About these data: all values are estimated by a machine-learned model of the named method and are neither calculated nor measured. Some random noise has been added.

The table lists the surrogate r2SCAN relaxed work of separation for the Pd(001)/PdCoO2(01-12) (delafossite type) interface after the addition of 13.1 atoms of hydrogen per square nanometre (remark: not checked against measurements) as 1.0 J m-2.
System: an interstitial C atom adjacent to As on the F site in cubic CaF2; functional: surrogate HSE06; complex binding energy for neutral pair from neutral constituents (isolated defects minus complex): about 4.3 eV.
The surrogate HSE06 data give the pairing energy (positive = bound) for neutral defects for Be on Cd's site next to interstitial H in zinc-blende CdTe (F-43m) as about 0.8 eV.
The surrogate HSE06 prediction for the binding energy (positive if they attract) (between neutral defects) of Al on Ge's site next to Sb on Ge's site in diamond-cubic Ge (Fd-3m) is about 1.7 eV.
